Output of a DFT surrogate for real and hypothetical materials (not first-principles results):

1. Zn₉GeS₁₀ in P4̄2₁m: ML-r2SCAN meta-GGA ε_elec from r2SCAN 6.03
2. BaWO₄ (barium tungstate) in I4₁/amd: ML-HSE06 hybrid DFT ε_inf 2.77
3. W₂MoCd₃Cs₂S₈O₄ in P3m1: ML-r²SCAN and r²SCAN+rVV10 ε_inf 4.03
4. Ti₂CdBaO₆ in P4mm: ML-r²SCANh ε_inf 5.19
5. TiBaSiO₅ in Cmce: ML-r2SCAN meta-GGA ε_inf 4.07
6. SnBrF in Pnma: ML-HSE06 hybrid DFT ε_inf 4.32
7. ZnIn2Se4 in Fd-3m: ML-r2SCAN meta-GGA ε_elec from r2SCAN 8.2
8. Cd₂Cr₆Zn₈Se₆S₁₃ in P1: ML-HSE06 hybrid DFT ε_inf 6.76
9. CdSr₂SeO₆ in P2₁/c: ML-r2SCAN meta-GGA ε_elec from r2SCAN 4.11
10. melilite-type Be₂Gd₂GeO₇: ML-r2SCAN meta-GGA ε_inf 3.64
11. RuNiGaSrO₆ in Pc: ML-HSE06, on the structure from r²SCAN+U HSE06 electronic dielectric constant 5.63
12. Se₄I₂O₁₅ in Cmcm: ML-HSE06 hybrid DFT ε_inf 3.59
13. MgTi2O5 in Cc: ML-r2SCAN meta-GGA ε_inf 5.06
14. CaMg3GeN4 in I41/a: ML-r²SCANh ε_inf 4.70
15. Cu₆Pa₂Nd₃Sb₃Se₁₇ in C2/c: ML-r²SCAN and r²SCAN+rVV10 ε_inf 12.1
16. HfSi₂O₆ in P4₂/mnm: ML-r2SCAN meta-GGA ε_elec from r2SCAN 3.88
17. InOCl (indium oxychloride) in P2₁/c: ML-HSE06 hybrid DFT ε_inf 3.54
18. LiAsTeO₆ in P4̄2₁m: ML-HSE06 hybrid DFT ε_inf 3.87
19. AlLuS₃ in P6₃/mmc: ML-HSE06 hybrid DFT ε_inf 5.26
20. ReScMgN₄ in R3: ML-r2SCAN meta-GGA ε_inf 5.53
21. LiF (lithium fluoride) in P6₃mc: ML-HSE06 hybrid DFT ε_inf 1.86
22. MgFeZr4O10 in Amm2: ML-HSE06 hybrid DFT ε_inf 4.12
23. BeVC₂O₆ in R3̄: ML-HSE06 hybrid DFT ε_inf 3.05
24. RhNa₃H₆ in Pnma: ML-HSE06 hybrid DFT ε_inf 3.14
25. hexagonal ScMnO₃: ML-r²SCANh ε_inf 4.90
26. ThGeC₆ in P6₃mc: ML-r2SCAN meta-GGA ε_elec from r2SCAN 5.36
27. K8Na4Cd9S15 in Pmma: ML-r2SCAN meta-GGA ε_elec from r2SCAN 4.18
28. Bi2O2(HfN2) in P21: ML-r2SCAN meta-GGA ε_elec from r2SCAN 7.48
29. Ca₂RaSe₃ in P3̄m1: ML-HSE06 hybrid DFT ε_inf 4.91
30. Cu3PSe2S2 in C2: ML-HSE06 hybrid DFT ε_inf 8.6
31. Al₁₂BaO₁₉ in P6₃/mmc: ML-HSE06 hybrid DFT ε_inf 3.04
32. CrSiF6·4H2O in P21/c: ML-r²SCAN+U and HSE06 ε_inf 2.02